Rough figures, taken from calculations and perturbed at random

Task: estimate the approximate HSE06 result for the 1NN complex of La on the Hf sublattice with the La_Hf substitutional defect in monoclinic HfO2 (remark: the host may rearrange around La_Hf–La_Hf(0)).
Answer: fixed-charge binding energy for La_Hf(0) + La_Hf(0) → La_Hf–La_Hf(0) 0.87 eV